# Learned estimates of DFT results for materials that may not exist (not first-principles results)

Task: estimate the ML-r²SCAN result for Y3AuZn [#63].
Answer: interband ε2 at 0.5 eV 63